Estimated by a model fitted to DFT

Calculations on cubic ScS (100) grown on rhombohedral Bi2Se3 (0001) with ML-predicted r²SCAN+rVV10 (remark: this method failed a lab check: work of separation) yield a work of separation of 0.7 J/m².
With ML-predicted r²SCAN+rVV10, we obtain for ζ-Fe2N-type V2C (110) grown on WC-type ZrTe (10-11) a work of separation of 3.3 J/m².
Calculations on NiAl(110) on RhSi(001) (FeSi structure) with ML-predicted r²SCAN+rVV10 (remark: this method has passed no lab check, and failed one on pairs that react) yield a work of separation of 3 J/m².
With ML-predicted r²SCAN+rVV10, we obtain for cubic PbSe (111) grown on orthorhombic MgB4 (100) a work of separation of 0.9 J/m².
Calculations on rock-salt NbN (100) grown on face-centered cubic Au (100) with ML-predicted r²SCAN+rVV10 yield a work of separation of 1.7 J/m².
Calculations on hexagonal LaGa2 (0001) grown on cubic Mg2Si (111) with ML-predicted r²SCAN+rVV10 (remark: this method failed a lab check: work of separation) yield a work of separation of 1.8 J/m².
With ML-predicted r²SCAN+rVV10, we obtain for cubic MgAu (110) grown on rhombohedral CsICl2 (01-12) (remark: this method failed a lab check: work of separation) a work of separation of 1.1 J/m².
Calculations on P63/mmc Nb2GaC(0001) on Pa-3 CuS2(110) with ML-predicted r²SCAN+rVV10 yield a work of separation of 4.8 J/m².